Calculated results with some random noise added

{"formula": "cuprite Cu2O", "case": "Cl interstitial in the -1 charge state", "xc": "approximate r2SCAN", "remark": "The lowest form's or the saddle's largest moves, in the smaller cell and then in HSE06, add up to over 0.8 Å, so HSE06's value is less sure", "hopping barrier for long-range diffusion (in all three dimensions) [eV]": 0.33}
{"formula": "monoclinic HfO2", "sg": "P21/c", "case": "nearest-neighbour pair of the N-on-O substitution and substitutional S on the O site", "xc": "approximate HSE06", "remark": "N_O–S_O(+5) may not be converged; the host may rearrange around N_O–S_O(+3); a level of N_O–S_O may be missing", "+5/+3 level, VBM-referenced [eV]": 1.2}
{"formula": "rock-salt MgO", "case": "N_O substitution paired with the Mg vacancy", "xc": "approximate HSE06", "remark": "N_O–v_Mg can rearrange into a lower defect", "stabilization energy of the pair in N_O(+1) + v_Mg(-2) → N_O–v_Mg(-1) [eV]": 1.79}
{"formula": "4H-SiC", "sg": "P63mc", "case": "interstitial C atom next to Ge substituting for Si", "xc": "approximate HSE06", "thermodynamic charge transition level (+1/0) from the valence band [eV]": 1.35}
{"formula": "monoclinic ZrO2", "case": "substitutional Si on the Zr sublattice next to a Ti_Zr substitution", "xc": "approximate HSE06", "remark": "the host may rearrange around Si_Zr–Ti_Zr(+2); the host may rearrange around Si_Zr–Ti_Zr(+3)", "(+3/+2) level measured from the valence band maximum [eV]": 0.17}
{"formula": "rhombohedral LiTaO3", "case": "interstitially diffusing La in the +3 charge state", "xc": "approximate r2SCAN", "migration barrier (within the (0 0 1) plane) [eV]": 4.97}
{"formula": "β-Si3N4", "sg": "P63/m", "case": "substitutional Ti on the Si site in the first coordination shell of the Mg-on-Si substitution", "xc": "approximate HSE06", "binding energy (positive if they attract) (between neutral defects) [eV]": 0.82}
{"formula": "α-quartz SiO2", "sg": "P3221", "case": "C on O's site next to Ga on Si's site", "xc": "approximate HSE06", "remark": "C_O–Ga_Si can rearrange into a lower defect", "(-1/-2) level measured from the valence band maximum [eV]": 5.78}
{"formula": "α-Al2O3", "case": "C-on-O substitution directly beside a single C atom replacing O", "xc": "approximate HSE06", "remark": "C_O–C_O(+8) may not be converged; the host may rearrange around C_O–C_O(+8); C_O(+4) may not be converged; a level of C_O–C_O may be missing", "charge-conserving binding energy for C_O(+4) + C_O(+4) → C_O–C_O(+8) [eV]": -2.41}
{"formula": "hexagonal La2O3", "sg": "P-3m1", "case": "complex of Al replacing a La atom and an extra, interstitial O atom", "xc": "approximate HSE06", "remark": "the host may rearrange around Al_La–O_i(+2); the host may rearrange around O_i(+2)", "binding energy (attraction positive) for Al_La(0) + O_i(+2) → Al_La–O_i(+2) [eV]": 0.58}
{"formula": "rhombohedral LaAlO3", "sg": "R-3c", "case": "N on O's site next to interstitial H", "xc": "approximate HSE06", "neutral binding energy [eV]": 4.57}
{"formula": "rutile TiO2", "sg": "P42/mnm", "case": "Al on Ti's site next to F on O's site", "xc": "approximate HSE06", "remark": "sensitive to the host's soft mode", "binding energy evaluated at the host's own trapped hole's level [eV]": -0.2}
{"formula": "HfZrO4", "sg": "Pc", "case": "nearest-neighbor pair of a vacant hafnium site and fluorine on the oxygen site, an ordered alloy", "xc": "approximate HSE06", "remark": "F_O–v_Hf can rearrange into a lower defect; v_Hf can rearrange into a lower defect", "complex binding energy for total charge -3 [eV]": 1.21}
{"formula": "zinc-blende ZnS", "case": "Ag substituting for Zn paired with a missing S atom", "xc": "approximate HSE06", "thermodynamic charge transition level (+1/-1) from the valence band [eV]": 1.33}
{"formula": "Ni", "sg": "Fm-3m", "case": "interstitial fluorine diffusion, fcc", "xc": "approximate r2SCAN", "rate-limiting migration barrier (in all three dimensions) [eV]": 0.69}
{"formula": "zinc-blende ZnTe", "case": "V_Zn-H_i pair", "xc": "approximate HSE06", "remark": "v_Zn–H_i(-3) is lower with its parts further apart", "pair binding energy (v_Zn(-2) + H_i(-1) → v_Zn–H_i(-3)) [eV]": -0.71}